Machine-learning estimates, not calculations

crystal; symmetry; system; theory; result
zinc-blende GaSb; F-43m; Lu on Ga's site next to Sb on Ga's site; ML-estimated hybrid DFT (HSE06); pairing energy (n-type limit, E_F = E_c, positive if bound) 0.11 eV
zinc-blende SiGe; F-43m; Sn on Ge's site next to interstitial Cr, an ordered alloy; ML-predicted hybrid DFT (HSE06); pairing energy (neutral defects, positive if bound) 0.12 eV
tungstenite (WS2); P63/mmc, #194; Mg_{W}–N_{S} center; ML-hybrid DFT (HSE06); pairing energy (p-type limit, E_F = E_v, positive if bound) 0.59 eV
CuAu-I ordered In0.5Ga0.5As; -; Fe_{Ga}–Te_{As} center, compositionally ordered alloy; estimated hybrid DFT (HSE06); pairing energy (neutral defects, positive if bound) 0.82 eV
beta-Si3N4; P63/m; Mg on Si's site next to Mn on Si's site; ML-estimated hybrid DFT (HSE06); pairing energy (n-type limit, E_F = E_c, positive if bound) -2.03 eV
alpha-quartz SiO2; P3221, #154; B_{Si}–O_{Si} center; ML-estimated hybrid DFT (HSE06); pairing energy (B_{Si}^{-1} + O_{Si}^{0} ⇌ (B_{Si}-O_{Si})^{-1}, positive if bound) 0.81 eV
HfSiO4; I41/amd, #141; B_{Si}–K_{i} center; ML-predicted hybrid DFT (HSE06); pairing energy (E_F = E_v + E_g/2, positive if bound) 0.96 eV
zinc-blende GaP; F-43m, #216; Mg_{Ga}–Y_{Ga} center; estimated hybrid DFT (HSE06); pairing energy (neutral defects, positive if bound) 0 eV
zinc-blende GaAs; F-43m; In on Ga's site next to W on Ga's site; ML-hybrid DFT (HSE06); pairing energy (In_{Ga}^{0} + W_{Ga}^{0} ⇌ (In_{Ga}-W_{Ga})^{0}, positive if bound) 0.05 eV
3C-SiC; -; Al_{Si}–Sn_{Si} center; ML-predicted hybrid DFT (HSE06); pairing energy (E_F = E_v + E_g/2, positive if bound) -0.05 eV
wurtzite AlN; P63mc, #186; Al_{N}–Sc_{Al} center; ML-hybrid DFT (HSE06); pairing energy (Al_{N}^{+1} + Sc_{Al}^{0} ⇌ (Al_{N}-Sc_{Al})^{+1}, positive if bound) 0.72 eV
wurtzite GaN; P63mc; Mn on Ga's site next to Mn on Ga's site; estimated hybrid DFT (HSE06); pairing energy (Mn_{Ga}^{0} + Mn_{Ga}^{+1} ⇌ (Mn_{Ga}-Mn_{Ga})^{+1}, positive if bound) 0.55 eV
hexagonal La2O3; -; Si_{La}–Cu_{i} center; estimated hybrid DFT (HSE06); pairing energy (Si_{La}^{+1} + Cu_{i}^{+3} ⇌ (Si_{La}-Cu_{i})^{+4}, positive if bound) 0.69 eV
monoclinic ZrO2; -; Be_{i}–Fe_{i} center; ML-predicted hybrid DFT (HSE06); pairing energy (Be_{i}^{0} + Fe_{i}^{0} ⇌ (Be_{i}-Fe_{i})^{0}, positive if bound) 0.49 eV
monoclinic Ga2O3; -; Re_{Ga}–S_{O} center; surrogate hybrid DFT (HSE06); pairing energy (Re_{Ga}^{+3} + S_{O}^{+4} ⇌ (Re_{Ga}-S_{O})^{+7}, positive if bound) -2.67 eV
tetragonal rutile SnO2; -; Mo_{Sn}–H_{i} center; estimated hybrid DFT (HSE06); pairing energy (n-type limit, E_F = E_c, positive if bound) 0.2 eV
InGaZnO4; P2/m; Ga on Zn's site next to P on Zn's site, an ordered alloy; ML-estimated hybrid DFT (HSE06); pairing energy (Ga_{Zn}^{+1} + P_{Zn}^{+1} ⇌ (Ga_{Zn}-P_{Zn})^{+2}, positive if bound) -0.21 eV
diamond (C); -; Al_{C}–Mn_{i} center; ML-estimated hybrid DFT (HSE06); pairing energy (Al_{C}^{-1} + Mn_{i}^{+2} ⇌ (Al_{C}-Mn_{i})^{+1}, positive if bound) 3.21 eV
bixbyite In2O3; Ia-3, #206; C_{O}–Ta_{In} center; surrogate hybrid DFT (HSE06); pairing energy (C_{O}^{+2} + Ta_{In}^{+2} + 2 e⁻ ⇌ (C_{O}-Ta_{In})^{+2}, positive if bound) 0.24 eV
HfO2; Pca21; Zr on Hf's site next to interstitial Fe; surrogate hybrid DFT (HSE06); pairing energy (Zr_{Hf}^{0} + Fe_{i}^{+2} ⇌ (Zr_{Hf}-Fe_{i})^{+2}, positive if bound) 0.03 eV
wurtzite ZnO; P63mc; As on O's site next to F on O's site; ML-estimated hybrid DFT (HSE06); pairing energy (As_{O}^{0} + F_{O}^{+1} ⇌ (As_{O}-F_{O})^{+1}, positive if bound) 0.21 eV
ZnTe; F-43m, #216; F_{Te}–V_{Zn} center; ML-hybrid DFT (HSE06); pairing energy (F_{Te}^{+1} + V_{Zn}^{0} ⇌ (F_{Te}-V_{Zn})^{+1}, positive if bound) 0.79 eV
diamond cubic Si; Fd-3m, #227; Cu_{Si}–In_{Si} center; surrogate hybrid DFT (HSE06); pairing energy (Cu_{Si}^{+1} + In_{Si}^{0} ⇌ (Cu_{Si}-In_{Si})^{+1}, positive if bound) 1.49 eV
rutile TiO2; P42/mnm, #136; C_{O}–Te_{O} center; ML-hybrid DFT (HSE06); pairing energy (E_F = E_v + E_g/2, positive if bound) 0.7 eV
rhombohedral LaAlO3; -; Hf_{Al}–Re_{Al} center; ML-estimated hybrid DFT (HSE06); pairing energy (Hf_{Al}^{+1} + Re_{Al}^{+2} ⇌ (Hf_{Al}-Re_{Al})^{+3}, positive if bound) -0.1 eV
hexagonal GeO2; -; Zn_{Ge}–Cu_{i} center; estimated hybrid DFT (HSE06); pairing energy (Zn_{Ge}^{0} + Cu_{i}^{+2} ⇌ (Zn_{Ge}-Cu_{i})^{+2}, positive if bound) 1.21 eV
zinc-blende InP; F-43m; F on P's site next to Si on P's site; ML-estimated hybrid DFT (HSE06); pairing energy (n-type limit, E_F = E_c, positive if bound) 0.3 eV
sinoite (Si2N2O); -; Mg_{Si}–F_{i} center; surrogate hybrid DFT (HSE06); pairing energy (Mg_{Si}^{-2} + F_{i}^{-1} ⇌ (Mg_{Si}-F_{i})^{-3}, positive if bound) -0.75 eV
cubic BAs; -; Sc_{B}–Si_{As} center; ML-hybrid DFT (HSE06); pairing energy (n-type limit, E_F = E_c, positive if bound) -0.11 eV
ordered Hf0.5Zr0.5O2; Pc, #7; Ag_{Hf}–As_{Hf} center, compositionally ordered alloy; estimated hybrid DFT (HSE06); pairing energy (Fermi level at the host's own trapped hole's level, positive if bound) 0.43 eV
cubic Y2O3; -; Sn_{Y}–Ni_{i} center; ML-estimated hybrid DFT (HSE06); pairing energy (neutral defects, positive if bound) 0.83 eV
theta-Al2O3; C2/m, #12; Fe_{Al}–Fe_{i} center; surrogate hybrid DFT (HSE06); pairing energy (Fe_{Al}^{-1} + Fe_{i}^{+1} ⇌ (Fe_{Al}-Fe_{i})^{0}, positive if bound) 1.37 eV